NaMo2O2Cl6 (C2/m); ML-r2SCAN+U; shear elastic modulus: 12.6 GPa
In3CrF6 (P4/mnc); ML-r2SCAN+U; shear elastic modulus: 10.9 GPa
Sr6Si2O (P21/c); ML-r2SCAN meta-GGA; shear elastic modulus: 20.2 GPa
Ba3MnTiO7 (P-1); ML-r2SCAN meta-GGA; shear elastic modulus: 55 GPa